ZnRbF3 [Pm-3m, cubic] was studied in ML-HSE06 hybrid DFT, where its electronic permittivity equals 2.28.

Within ML-r2SCAN meta-GGA, an amorphous SiO2/HfO2 stack with an oxide layer whose cations are 50% gallium and 50% strontium (remark: a learned potential made the glass; this method failed a lab check; the HfO2 is largely crystalline) is found to have a threshold shift of -0.619 V.

Sc on Zn's site in ZnS [P3m1] was studied in ML-r2SCAN with HSE06 band edges (remark: further charges may be stable), where its transition level above valence band (0/-1) equals 3.40 eV.

Within ML-r2SCAN+rVV10, WTi2Cr3O16 [P-1, triclinic] is found to have a predicted band gap of 2.09 eV.